Values estimated by a neural network for known or invented materials.

We ran ML-r²SCAN+rVV10 with HSE06 band edges on rhombohedral CdCN<sub>2</sub>(01-12) grown on orthorhombic CaMnO<sub>3</sub>(010) and found that its valence band offset ΔE<sub>v</sub> (positive if lower in the substrate) is 1.09 eV.
We ran ML-r2SCAN on the (130) surface of La4CdS2 (Cmcm) and found that its E<sub>vac</sub> − E<sub>F</sub> is 2.77 eV.
When C<sub>11</sub>H<sub>15</sub>N<sub>5</sub>O<sub>3</sub>S (P2<sub>1</sub>) is calculated with ML-r²SCAN+rVV10, the electron effective mass m* is 8.0 m0.
We ran ML-r²SCAN+U on Gd<sub>4</sub>ZnNiO<sub>8</sub> (gadolinium zinc nickel oxide) (P2<sub>1</sub>/c) (T/K = 300) and found that its isotopically pure lattice thermal conductivity is 2.28 W/(m K).
When a film of Zn on ZnTe(110) is calculated with ML-r2SCAN, the interfacial energy is 0.68 J/m2.
When a (001)-oriented surface of Ca<sub>4</sub>ZnO<sub>5</sub> (calcium zinc oxide) (P2<sub>1</sub>) is calculated with ML-r²SCAN+rVV10, the specific surface energy is 0.96 J/m2.
When Ca3Pd2Ag4 (C2/m) is calculated with ML-r²SCAN+rVV10, the estimated band gap is 0.00 eV.
We ran ML-r²SCAN on a learned potential's paths on Zr vacancy diffusion in Zr<sub>3</sub>TiCu<sub>2</sub> intermetallic (P4mm) (path: the easiest) and found that its E<sub>m</sub> is 0.60 eV.